Nb2Sc6C7 in C2, (101) facet
functional: ML-r2SCAN
γ_surf: 1.54 J m⁻²

PaMgSb3Se8 in P-1
functional: ML-r2SCAN+rVV10
hole effective mass: 1.09 m₀

two-layer PdTeO3 slab
functional: ML-r2SCAN+rVV10
remark: this method failed a lab check
work of adhesion: 0.564 J m⁻²

BaZrB2O6 in R-3c
functional: ML-r2SCAN+D4
static dielectric constant κ: 13.2

amorphous sodium-arsenic-selenium (41 at.% Na, 18 at.% As and 41 at.% Se)
functional: ML-r2SCAN+rVV10
remark: a learned potential made the glass
E-modulus: 23.3 GPa

AlCu2 in Pnma
functional: ML-r2SCAN, quasi-harmonic to first order
r²SCAN orientation-averaged coefficient of linear thermal expansion at 300 K: 15.6 ×10⁻⁶ K⁻¹

rhombohedral RbLuS2(10-14)/SiO2(100) (I-42d), lattice match 3
functional: ML-r2SCAN+rVV10 with HSE06 band edges
ΔE_v (RbLuS2 relative to SiO2): 3.55 eV

amorphous germanium-antimony-tellurium-selenium (25 at.% Ge, 9 at.% Sb, 41 at.% Te and 25 at.% Se)
functional: ML-r2SCAN
remark: a learned potential made the glass
static relative permittivity: 21.3